Estimated by a model fitted to DFT

ML-r2SCAN+rVV10 predicts that HfRu(100)/Ba2PdF6(100) (remark: this method failed a lab check: work of separation) has an ideal work of separation of 1.75 J m-2.